Machine-learning estimates, not calculations

Formula; Functional; Remark; Interfacial work of separation [J/m^2]
potassium magnesium hydride (100) covered by Pd7Se2(001); ML-estimated r2SCAN+rVV10; this method failed a lab check: work of separation; 1.37
iron(II,III) oxide (111) covered by zirconium ditelluride (0001); ML-estimated r2SCAN+rVV10; -; 0.86